Machine-learning estimates, not calculations

Task: estimate the estimated r²SCAN+rVV10 result for Fd-3m LaPt2(110) on P21/m TaSe3(001).
Answer: work of separation W_sep 1.57 J m-2

Task: estimate the estimated r²SCAN+rVV10 result for P4/mmm CoPt(100) on I4/mmm Ca4Bi2O(001) (remark: this method failed a lab check: work of separation).
Answer: work of separation W_sep 1.87 J m-2

Task: estimate the estimated r²SCAN+rVV10 result for Fd-3m LaPt2(110) on R-3m NaYS2(10-14) (remark: this method failed a lab check: work of separation).
Answer: work of separation W_sep 1.36 J m-2

Q: What does estimated r²SCAN+rVV10 give for Pnma HfSi(210) on R-3m B6O(01-12) (remark: this method failed a lab check: work of separation)?
A: The work of separation W_sep is 3.38 J m-2.

Q: What does estimated r²SCAN+rVV10 give for Pmmn CuTe(001) on Pnma Ni3B(010)?
A: The work of separation W_sep is 1.84 J m-2.

Q: What does estimated r²SCAN+rVV10 give for I-4 Ni3P(110) on F-43m AlSb(100) (remark: this method failed a lab check: work of separation)?
A: The work of separation W_sep is 1.78 J m-2.

Q: What does estimated r²SCAN+rVV10 give for Pm-3m VRh3(100) on P63/mmc Ta4AlC3(0001)?
A: The work of separation W_sep is 5.84 J m-2.

Task: estimate the estimated r²SCAN+rVV10 result for Fm-3m Rh2P(110) on Fd-3m YIr2(110).
Answer: work of separation W_sep 3.78 J m-2

Task: estimate the estimated r²SCAN+rVV10 result for Pnma NaMgF3(001) on P-43m Cu3VS4(110).
Answer: work of separation W_sep 0.66 J m-2

Q: What does estimated r²SCAN+rVV10 give for Fd-3m LaRu2(111) on I4/mcm CoSn2(100)?
A: The work of separation W_sep is 2.61 J m-2.

Task: estimate the estimated r²SCAN+rVV10 result for P213 PdGa(110) on Cmcm SrSn(010).
Answer: work of separation W_sep 1.7 J m-2

Q: What does estimated r²SCAN+rVV10 give for I4/mcm CuAl2(211) on P-43m Cu3TaSe4(110) (remark: this method failed a lab check: work of separation)?
A: The work of separation W_sep is 0.98 J m-2.

Q: What does estimated r²SCAN+rVV10 give for P4/mmm FeNi(100) on P42/nmc ZrO2(001) (remark: this method failed a lab check: work of separation)?
A: The work of separation W_sep is 2.19 J m-2.

Q: What does estimated r²SCAN+rVV10 give for Fd-3m ZnGa2O4(100) on I4/mmm K2UO4(001)?
A: The work of separation W_sep is 0.98 J m-2.

Task: estimate the estimated r²SCAN+rVV10 result for Im-3m Fe(110) on Pnma CaH2(100) (remark: this method failed a lab check: work of separation).
Answer: work of separation W_sep 2.17 J m-2

Task: estimate the estimated r²SCAN+rVV10 result for Ru(0001)/C40-type TaSi2(0001) (remark: this method has passed no lab check, and failed one on pairs that react).
Answer: work of separation W_sep 4.97 J m-2

Task: estimate the estimated r²SCAN+rVV10 result for I-42m Cu2HgSiTe4(001) on F-43m HfPdSn(100).
Answer: work of separation W_sep 1.85 J m-2

Task: estimate the estimated r²SCAN+rVV10 result for R-3m Sb(0001) on P6/mmm MgB2(10-11).
Answer: work of separation W_sep 0.85 J m-2

Task: estimate the estimated r²SCAN+rVV10 result for R-3 TiNb3O6(10-11) on Fm-3m MgSe(100).
Answer: work of separation W_sep 0.99 J m-2

Q: What does estimated r²SCAN+rVV10 give for Im-3m V(110) on I4/mmm KAgO(110) (remark: this method failed a lab check: work of separation)?
A: The work of separation W_sep is 3.35 J m-2.

Q: What does estimated r²SCAN+rVV10 give for P-3m1 PtSe2(0001) on Fm-3m KCl(100) (remark: this method failed a lab check: work of separation)?
A: The work of separation W_sep is 0.26 J m-2.

Q: What does estimated r²SCAN+rVV10 give for Cmcm ScGe(001) on Cmcm YGe3(010)?
A: The work of separation W_sep is 1.93 J m-2.

Task: estimate the estimated r²SCAN+rVV10 result for Zn(0001)/rhenium diboride-type ReB2(11−20) (remark: this method has passed no lab check, and failed one on pairs that react).
Answer: work of separation W_sep 2.83 J m-2

Q: What does estimated r²SCAN+rVV10 give for Im-3m Mo(110) on Cmcm ScSi(111)?
A: The work of separation W_sep is 4.18 J m-2.

Q: What does estimated r²SCAN+rVV10 give for Fm-3m Pb(100) on Pm-3m CoGa(110)?
A: The work of separation W_sep is 1.57 J m-2.

Task: estimate the estimated r²SCAN+rVV10 result for I4/mmm Pt2Si(112) on R-3c AlF3(10-14) (remark: this method failed a lab check: work of separation).
Answer: work of separation W_sep 0.33 J m-2

Q: What does estimated r²SCAN+rVV10 give for P63/mmc ZrNi3(10-10) on P4/mbm Nb3B2(111)?
A: The work of separation W_sep is 5.09 J m-2.

Task: estimate the estimated r²SCAN+rVV10 result for Fd-3m Ge(100) on Pnma AlO2H(100).
Answer: work of separation W_sep 0.52 J m-2

Q: What does estimated r²SCAN+rVV10 give for P63/mmc Tm(0001) on P-6m2 MoP(10-10)?
A: The work of separation W_sep is 4.03 J m-2.

Q: What does estimated r²SCAN+rVV10 give for Pbam Ru5Si3(010) on R32 Ni3S2(10-11)?
A: The work of separation W_sep is 2.43 J m-2.

Task: estimate the estimated r²SCAN+rVV10 result for Zn(0001)/Si-terminated A15-type V3Si(111) (remark: this method has passed no lab check, and failed one on pairs that react).
Answer: work of separation W_sep 2.46 J m-2

Task: estimate the estimated r²SCAN+rVV10 result for Cmcm CaAg(111) on R-3c Ni3C(11-23).
Answer: work of separation W_sep 2.7 J m-2